Crystal, Functional, Remark, Electron barrier from the first layer into the second [eV]
"interface of Si0.65625Ge0.34375 with Si0.96875Ge0.03125, (110) orientation, at the in-plane lattice constant of Ge", ML-HSE06+SOC, this method failed a lab check, -0.20
"interface of Al0.8125Ga0.1875P with GaAs0.9375P0.0625, (001) orientation, at the in-plane lattice constant of GaAs", ML-HSE06+SOC, this method failed a lab check, 0.28
"interface of CdS0.125Te0.875 with Hg0.4375Cd0.5625Te, (110) orientation, at the in-plane lattice constant of CdTe", ML-HSE06+SOC, this method failed a lab check, -0.32
"interface of Al0.0625Ga0.9375As with ZnS0.5625Te0.4375, (001) orientation, at the in-plane lattice constant of In0.25Al0.75As", ML-HSE06+SOC, this method failed a lab check, 0.50
AlSb/In0.4375Ga0.5625As0.375Sb0.625 on GaSb(001), ML-HSE06+SOC, this method failed a lab check, -0.92
"interface of GaAs0.9375Sb0.0625 with InAs0.6875P0.3125, (001) orientation, at the in-plane lattice constant of GaSb", ML-HSE06+SOC, this method failed a lab check, 0.00
"interface of InAs0.625P0.375 with InAs, (001) orientation, at the in-plane lattice constant of GaSb", ML-HSE06+SOC, this method failed a lab check, -0.18
In0.0625Al0.9375As/In0.1875Al0.8125Sb on AlSb(110), ML-HSE06+SOC, this method failed a lab check, 0.80
"interface of In0.3125Al0.4375Ga0.25N with Al0.5625Ga0.4375N, (0001) orientation, at the in-plane lattice constant of AlN", ML-HSE06+SOC, this method failed a lab check, 1.21
"interface of In0.4375Ga0.5625P with Al0.875Ga0.125As0.1875P0.8125, (001) orientation, at the in-plane lattice constant of InP", ML-HSE06+SOC, this method failed a lab check, -0.15
"interface of ZnO with In0.125Al0.625Ga0.25N, (10−10) orientation, at the in-plane lattice constant of Al0.625Ga0.375N", ML-HSE06+SOC, this method failed a lab check, 0.65
"interface of In0.5Ga0.5As with In0.3125Al0.4375Ga0.25As, (001) orientation, at the in-plane lattice constant of InP", ML-HSE06+SOC, this method failed a lab check, 0.46
"interface of Si with Zn0.3125Mg0.6875S0.5Se0.5, (001) orientation, at the in-plane lattice constant of Si0.90625Sn0.09375", ML-HSE06+SOC, this method failed a lab check, 0.64
"interface of In0.3125Al0.6875P with Hg0.25Zn0.25Mg0.5Se, (001) orientation, at the in-plane lattice constant of InP", ML-HSE06+SOC, this method failed a lab check, -0.30
Al0.1875Ga0.8125Sb/In0.625Al0.25Ga0.125As0.3125P0.6875 on InP(001), ML-HSE06+SOC, this method failed a lab check, -0.39
"interface of Al0.4375Ga0.5625As0.375P0.625 with In0.1875Al0.8125As0.8125P0.1875, (001) orientation, at the in-plane lattice constant of Si0.25Ge0.75", ML-HSE06+SOC, this method failed a lab check, 0.04
In0.3125Ga0.6875As0.375P0.625/Al0.0625Ga0.9375As0.6875P0.3125 on In0.25Ga0.75As(001), ML-HSE06+SOC, this method failed a lab check, 0.10
"interface of In0.3125Ga0.6875As0.75Sb0.25 with GaSb, (001) orientation, at the in-plane lattice constant of InAs", ML-HSE06+SOC, this method failed a lab check, 0.72
"interface of In0.875Ga0.125As with In0.375Al0.5Ga0.125As, (001) orientation, at the in-plane lattice constant of In0.375Al0.625As", ML-HSE06+SOC, this method failed a lab check, 0.70
Al0.1875Ga0.8125N/Mg0.125Cd0.125Zn0.75O on GaN(0001), ML-HSE06+SOC, this method failed a lab check, -0.76
"interface of Al0.125Ga0.875As with In0.625Ga0.375As, (001) orientation, at the in-plane lattice constant of GaAs", ML-HSE06+SOC, this method failed a lab check, -0.55
In0.375Ga0.625As0.3125P0.6875/Zn0.4375Cd0.5625S on GaAs(001), ML-HSE06+SOC, this method failed a lab check, -0.28
"interface of InAs0.4375P0.5625 with In0.875Al0.125P, (110) orientation, at the in-plane lattice constant of AlAs0.25Sb0.75", ML-HSE06+SOC, this method failed a lab check, 0.21
Zn0.5Cd0.5Se0.9375Te0.0625/Ge on In0.25Ga0.75As(001), ML-HSE06+SOC, this method failed a lab check, 0.09